Predictions of a model fitted to DFT (not first-principles results):

ML-r2SCAN+rVV10 run on (0001) MnTa3S6 surface (P6_322) finished: WF = 3.9 eV